# Neural-network predictions for real and hypothetical materials

Calculations on the ML α-In$_2$Se$_3$ (tetrahedral In down)/Ag(100) interface with ML-r2SCAN+rVV10 yield a unrelaxed work of separation of 0.56 J/m².
Calculations on the ML TiS$_3$/AuAl$_2$(111) interface with ML-r2SCAN+rVV10 yield a unrelaxed work of separation of 1.66 J/m².
With ML-r2SCAN+rVV10, we obtain for monolayer MoSi2N4 on HfN(100) a unrelaxed work of separation of 0.83 J/m².
Calculations on the ML SnS$_2$/Nb(110) interface with ML-r2SCAN+rVV10 yield a unrelaxed work of separation of 8.47 J/m².
Calculations on the ML h-BN/TiN(110) interface with ML-r2SCAN+rVV10 yield a unrelaxed work of separation of 0.73 J/m².
Calculations on the ML Bi$_2$Se$_3$/Tl(0001) interface with ML-r2SCAN+rVV10 yield a unrelaxed work of separation of 0.52 J/m².
With ML-r2SCAN+rVV10, we obtain for the ML GaTe/TaSe$_2$ interface a unrelaxed work of separation of 0.26 J/m².
Calculations on monolayer GaS on Td-WTe2 with ML-r2SCAN+rVV10 yield a unrelaxed work of separation of 0.24 J/m².
With ML-r2SCAN+rVV10, we obtain for the ML BiOCl/CuZn(110) interface a unrelaxed work of separation of 0.29 J/m².
Calculations on the ML ZrNCl/Cd(0001) interface with ML-r2SCAN+rVV10 yield a unrelaxed work of separation of 0.36 J/m².
Calculations on the ML WSSe (S side down)/Zn(10-10) interface with ML-r2SCAN+rVV10 yield a unrelaxed work of separation of 0.42 J/m².
With ML-r2SCAN+rVV10, we obtain for the ML SnSe$_2$/TiSe$_2$ interface a unrelaxed work of separation of 0.24 J/m².
Calculations on the ML ZrS$_3$/Bi(01-12) interface with ML-r2SCAN+rVV10 yield a unrelaxed work of separation of 0.33 J/m².
Calculations on the ML MoSSe (Se side down)/Sb(01-12) interface with ML-r2SCAN+rVV10 yield a unrelaxed work of separation of 0.36 J/m².
Calculations on the ML BiOI/Zn(0001) interface with ML-r2SCAN+rVV10 yield a unrelaxed work of separation of 0.32 J/m².
With ML-r2SCAN+rVV10, we obtain for the ML WS$_2$/HfTe$_2$ interface a unrelaxed work of separation of 0.26 J/m².
With ML-r2SCAN+rVV10, we obtain for monolayer WSSe (S side down) on Y(0001) a unrelaxed work of separation of 2.24 J/m².
Calculations on the ML HfSe$_2$/Ti$_2$CCl$_2$ interface with ML-r2SCAN+rVV10 yield a unrelaxed work of separation of 0.24 J/m².
With ML-r2SCAN+rVV10, we obtain for the ML WSi$_2$N$_4$/Ag(110) interface a unrelaxed work of separation of 0.43 J/m².
Calculations on the ML SnS/TaS$_2$ interface with ML-r2SCAN+rVV10 yield a unrelaxed work of separation of 0.44 J/m².
Calculations on monolayer WS2 on Ir(100) with ML-r2SCAN+rVV10 yield a unrelaxed work of separation of 1.66 J/m².
Calculations on the ML Bi$_2$Se$_3$/Al(110) interface with ML-r2SCAN+rVV10 yield a unrelaxed work of separation of 1.12 J/m².
With ML-r2SCAN+rVV10, we obtain for the ML SnSe/HfTe$_2$ interface a unrelaxed work of separation of 0.33 J/m².
With ML-r2SCAN+rVV10, we obtain for the ML WSSe (S side down)/Nb$_2$CS$_2$ interface a unrelaxed work of separation of 0.34 J/m².